To the reader: each result here is what a machine-learned model estimates the named functional would give, not a calculation or measurement. Some random noise has been added.

This section concerns the tellurium–oxygen complex (Te(As)–Oᵢ) in cubic GaAs, whose binding energy (positive if they attract) (between neutral defects) in estimated HSE is 0.6 eV.
As for Cr in an interstitial position complexed with an O-site vacancy in rhombohedral AlLaO3, the complex binding energy (isolated defects minus complex) for neutral defects with estimated HSE comes out at 2.47 eV.
Here the work of separation after relaxation for an interface holding 9.4 Cr atoms per square nanometre between Pd(001) and MgO(110) (remark: this method failed a lab check: a work of adhesion's change between two substrates) is given by estimated r²SCAN+rVV10 as about 2.82 J/m2.
We consider Al at a site normally held by Si at the plane of contact between amorphous Si0.2Ti0.8O2 and SiGe(001) (remark: an idealized interface; a learned potential made the glass), for which the estimated r²SCAN energy of segregation (dopant at the optimal interface site minus dopant in the semiconductor) is -1.0 eV.
For a substitutional B atom in the interfacial region of NiSi2 (fluorite type)/SiGe(110) (remark: an idealized interface), the segregation energy per atom (most stable interface position minus a position inside the semiconductor) at the estimated r²SCAN level of theory is -0.7 eV.
The predicted complex binding energy (positive means attraction) for neutral defects for a vacancy of As next to Br on As's site in zinc-blende GaAs (F-43m), using estimated HSE, is 2.3 eV.
In the case of a single S3V defect in diamond-cubic Ge with a single H interstitial attached, the interstitial detachment energy (cost of moving the added interstitial far from the cluster, all species neutral) from estimated HSE is about 2.5 eV.
We report the estimated r²SCAN segregation energy (minimum dopant energy over interface sites minus its energy within the semiconductor) for the Sb_Si substitutional defect at the interface that Si(001) forms with amorphous La0.8Si0.2O1.6 (remark: an idealized interface; a learned potential made the glass) as about 0.0 eV.
We consider the Cl interstitial at the interface of Ge(110) with an overlayer of WSi2 (remark: an idealized interface), for which the estimated r²SCAN best-site segregation energy (interface minus semiconductor interior) is -2.3 eV.
Estimated r²SCAN+rVV10 predicts the relaxed film-substrate work of separation for Ru(0001) in contact with CdF2(111) across an interface containing 8.0e14 F atoms per square centimetre (remark: this method failed a lab check: a work of adhesion's change between two substrates) to be 1.5 J/m2.
The estimated r²SCAN result for the relaxed work of separation (impurity left on the energetically preferred surface) of Mo2N(001) covered first with Cl at a dose of 5.5e14 cm^-2 and then with CuPd(110) (remark: not checked against measurements) is 0.2 J/m2.
Estimated HSE | the Be_Ga–Au_i complex in wurtzite gallium nitride (P63mc) | binding energy Eb (neutral defects, isolated defects minus complex) | 2.7 eV
Estimated HSE binding energy Eb (isolated defects minus complex) for neutral defects for a S_N-Sn_B pair in h-BN: 3.29 eV.
For a system consisting of the NiAl(110)-on-YB2(10-11) interface carrying 11.6 atoms/nm² of H (remark: this method has passed no lab check, and failed one on pairs that react), the estimated r²SCAN+rVV10 relaxed work of separation (cost per unit area of detaching the film, with the impurity on the more favourable face) is 1.31 J/m2.
The total binding energy (energy released on assembling the neutral cluster from isolated neutral defects) for a vacancy decorated with one N and two Te on adjacent substitutional sites in diamond cubic Si (Fd-3m), according to estimated HSE, is about 8.3 eV.
When one W atom in an interstitial position held at a complex of one vacancy and three Zn on adjoining lattice sites in diamond cubic silicon (Fd-3m) (remark: all defects neutral) is treated with estimated HSE, the stepwise interstitial binding energy is 2.0 eV.
